Estimates for ideal, clean interfaces

Calculations on a film of Pd₇Se₄(010) on Mo₂B(101) with estimated r2SCAN+rVV10 yield a work of separation of 3.77 J/m².
With estimated r2SCAN+rVV10, we obtain for a film of Ni₃S₂(10-11) on Er(10-10) a work of separation of 3.39 J/m².
Calculations on I4/mmm SrGa4(112) on Pmmn TaNi3(010) with estimated r2SCAN+rVV10 yield a work of separation of 3.58 J/m².
Calculations on a Hf(0001)/CoSi(110) stack with estimated r2SCAN+rVV10 (remark: this method has passed no lab check, and failed one on pairs that react) yield a work of separation of 3.91 J/m².
Calculations on a film of δ-NbN(100) on NbIr₃(100) with estimated r2SCAN+rVV10 yield a work of separation of 3.86 J/m².
With estimated r2SCAN+rVV10, we obtain for a Be(0001)/Ta-terminated TaB₂(0001) stack (remark: this method has passed no lab check, and failed one on pairs that react) a work of separation of 4.52 J/m².
With estimated r2SCAN+rVV10, we obtain for a film of Co₂MnSi(110) on NdRhO₃(001) (remark: this method failed a lab check: work of separation) a work of separation of 2.87 J/m².
With estimated r2SCAN+rVV10, we obtain for P6222 NbSi2(10-10) on Fm-3m Fe3Al(110) a work of separation of 3.56 J/m².
With estimated r2SCAN+rVV10, we obtain for Fm-3m Pb(111) on F-43m BeS(110) (remark: this method failed a lab check: work of separation) a work of separation of 0.37 J/m².
With estimated r2SCAN+rVV10, we obtain for a film of Ti₃AlN(110) on MoP(10-11) a work of separation of 4.89 J/m².
Calculations on Fd-3m LiGa(100) on Immm V3B4(110) with estimated r2SCAN+rVV10 yield a work of separation of 2.75 J/m².
With estimated r2SCAN+rVV10, we obtain for a film of MgPd(110) on Na₂S(111) (remark: this method failed a lab check: work of separation) a work of separation of 0.46 J/m².